Approximate values from a learned model for materials that may not exist (not calculations).

ML-r²SCAN predicts that DyScF₆ in #225 (remark: 4f levels left out) has a predicted energy gap of 7.59 eV.
ML-r2SCAN+U gives La2CoYO6 in Pccn (remark: without LO-TO splitting) a highest Γ-point phonon frequency of 691 cm^-1.
ML-r2SCAN with HSE06 band edges predicts that a ScFe₂/AlN(101̄0) Schottky contact (remark: this method failed a lab check) has a φ_Bn of 2.67 eV.
ML-r²SCAN predicts that Ac2ZnCuPt in C2/c has an incompressibility of 60 GPa.
ML-r²SCAN gives the a-SiO₂/Mo₃Pb interface (remark: a learned potential made the glass; this method failed a lab check) a gate electrode EWF of 4.18 eV.
ML-r²SCAN gives a Sc₂Pt/ZnO(0001) Schottky contact a γ_int of -5.53 J/m^2.
ML-r²SCAN predicts that La₃Rh₄In in #166 has an E_f of -0.69 eV per atom.
ML-r2SCAN with HSE06 band edges predicts that substitutional Li on the Ni site in NiV₂O₆ (nickel metavanadate) in #41 (in the growth limit that most favours this defect) (remark: further charges may be stable) has a formation energy with the Fermi level at midgap of 0.98 eV.